These calculated values have been blurred a little, so none is exact.

We report the approximate r2SCAN highest transition-state energy among solute hops for vacancy-assisted diffusion of substitutional carbon on oxygen sites in corundum alumina (charge state -2) (remark: At the highest saddle the closed shell isn't the lowest electronic state) as 3.6 eV.
[approximate r2SCAN] The highest transition-state energy among solute hops for vacancy-assisted diffusion of substitutional beryllium on boron sites in zincblende boron arsenide (charge state -4) (remark: The guest and the vacancy have formal charges of one sign, so they may repel, and be kept together only by the definition; In r2SCAN a form with the empty site further from the guest, or the host further rearranged, lies up to 0.3 eV below the lowest compact form; The r2SCAN search in 216 sites also met a path whose top is at only about 3.1 eV) is 2.0 eV.
Approximate r2SCAN highest transition-state energy among solute hops for vacancy-assisted diffusion of substitutional aluminum on tantalum sites in rocksalt tantalum carbide (remark: The lowest form has the vacancy as far from the guest as the definition allows, so they may repel, and be kept together only by the definition): 1.80 eV.
According to approximate r2SCAN, the highest transition-state energy among solute hops for vacancy-assisted diffusion of substitutional nitrogen on silicon sites in diamond-cubic silicon (charge state -1, unpaired electrons: 2) equals about 2.76 eV.
When Au migration by the vacancy mechanism in CoSi2 (Fm-3m, fluorite-type, on Co's site, paired with a vacancy of Co) is treated with approximate r2SCAN, the highest transition-state energy among solute hops is about 2.53 eV.
[approximate r2SCAN] The highest transition-state energy among solute hops for vacancy-assisted diffusion of substitutional fluorine on oxygen sites in α-quartz silica (charge state +1) (remark: r2SCAN's barrier changed by +0.31 eV from the smaller supercell to the larger, so it may not be converged in the cell's size; The r2SCAN search in 72 sites also met a path whose top is at only about 4.1 eV; At the highest saddle the closed shell isn't the lowest electronic state) is 4.7 eV.
At the approximate r2SCAN level, the highest transition-state energy among solute hops for vacancy-assisted diffusion of substitutional indium on gallium sites in β-gallium oxide (charge state -3) (remark: The r2SCAN search in the smaller supercell gave a path whose top lies 0.4 eV above this path's highest saddle in that same cell) is 1.80 eV.
What does approximate HSE06 give for the highest transition-state energy among solute hops of Cl migration by the vacancy mechanism in GeO2 (P42/mnm, rutile, on O's site, paired with a vacancy of O, charge +3) (remark: The guest and the vacancy have formal charges of one sign, so they may repel, and be kept together only by the definition)? about 0.4 eV.
For vacancy-assisted diffusion of substitutional silver on rhodium sites in fcc rhodium, we find the approximate r2SCAN highest transition-state energy among solute hops to be 1.64 eV.
Evaluating the highest transition-state energy among solute hops for vacancy-assisted diffusion of substitutional zirconium on scandium sites in bixbyite scandium oxide (charge state -2) with approximate HSE06 gives 3.31 eV.
The predicted highest transition-state energy among solute hops for vacancy-assisted diffusion of substitutional indium on aluminum sites in wurtzite aluminum nitride (charge state -3), using approximate r2SCAN, is 1.34 eV.
In the approximate HSE06 description of vacancy-assisted diffusion of substitutional fluorine on nitrogen sites in orthorhombic disilicon dinitride oxide (charge state +3) (remark: r2SCAN's barrier changed by -0.31 eV from the smaller supercell to the larger, so it may not be converged in the cell's size; The guest and the vacancy have formal charges of one sign, so they may repel, and be kept together only by the definition; At the highest saddle the closed shell isn't the lowest electronic state), the highest transition-state energy among solute hops is about 3.85 eV.
What does approximate r2SCAN give for the highest transition-state energy among solute hops of vacancy-assisted diffusion of substitutional sulfur on oxygen sites in θ-alumina (charge state 0) (remark: At the highest saddle the closed shell isn't the lowest electronic state)? about 4.11 eV.
